NaBe2In3F8 (P-3m1) / ML-r²SCAN / mh*: 3.1 m₀
monoclinic AgYBaTe2O (C2/m) / ML-r²SCAN+rVV10 / mh*: 0.5 m₀
orthorhombic Be2Ge5N8 (Pnma) / ML-r²SCAN / mh*: 1.6 m₀
monoclinic PbSn4La4S4O11 (Pm) / ML-r²SCAN+rVV10, averaged at 300 K / average effective mass of holes: 1.4 m₀
ZnSiF6 (P-31c) / ML-r²SCAN / mh*: 9 m₀
orthorhombic francium thallium chloride (Fr2Tl5Cl7) (Pnma) / ML-r²SCAN+rVV10 / mh*: 1.6 m₀
orthorhombic TiCr3La3BaO12 (Pmmm) / ML-r²SCAN+U / mh*: 6 m₀
triclinic Ba6Ga2Te3PdO20 (P-1) / ML-r²SCAN / mh*: 7 m₀